1. Hf1 In1 N1 (Cmcm): ML-r2SCAN meta-GGA estimated E_gap 0.0 eV